Surrogate-model predictions for possibly hypothetical materials (not first-principles results):

Sr0.5Ca0.5Zr0.75Hf0.25O3/NaTaO3 on BaTiO3(001) | an ML model of a dielectric-dependent hybrid + spin-orbit coupling (remark: this method failed a lab check) | CBM of NaTaO3 relative to Sr0.5Ca0.5Zr0.75Hf0.25O3 -1.67 eV
a-Sr0.45Ge0.37Y0.18O1.46 | ML-HSE06 (remark: a learned potential made the glass) | predicted energy gap including band tails 4.73 eV
SnGe10MoP21 in P2_1/m, #11, (20-1) surface plane | ML-r²SCAN | ΔE_H* (r2SCAN) -0.25 eV
Au(110)/SrIn2P2(0001) interface | ML-r²SCAN+rVV10 with HSE06 band edges (remark: this method failed a lab check) | n-type SBH 0.97 eV
Hf3SrN4 in P2_12_12_1, #19 | ML-r²SCAN | bulk resistivity at room temperature 40.7 uOhm cm
MoGe2O7 in P2_1, #4 | ML-r²SCAN+rVV10 | ΔE_f -1.88 eV per atom
Bi2GaTa12O24 in Pnma, #62 | ML-r²SCAN+U | shear modulus 81 GPa
HfZrTiGe2C2 in P-3m1 | ML-r²SCAN | predicted band gap E_g 0.00 eV
PdMn7Cu8O16 in P-1, #2 | ML-r²SCAN+rVV10 | ΔE_f -1.42 eV per atom
AlCa11P9 in Ibca, #73, (101) surface plane, from the bulk band edges | ML-r²SCAN | valence band maximum below the vacuum level 3.52 eV
CaH2P2Se7 in C2/c, #15, (010) surface plane, from the bulk band edges | ML-HSE06 | valence band maximum below the vacuum level 6.22 eV
Al in P6_3/mmc, #194, single titanium impurity atom | ML-r²SCAN | heat of solution ΔH_sol from the pure element -1.07 eV
Ti2B2C in R-3m | ML-r²SCAN | K_0 260 GPa
amorphous magnesium silicon oxynitride (Si/(Mg+Si) = 0.46, N/(N+O) = 0.34) | an ML model of a learned potential | ρ 2.81 g/cm3
IrMnCsH6 in P4/nmm, #129 | ML-HSE06 | predicted band gap E_g 3.21 eV
1L PdSe2/Au(110) interface | ML-r²SCAN+rVV10 | W_ad (unrelaxed) 1.00 J/m2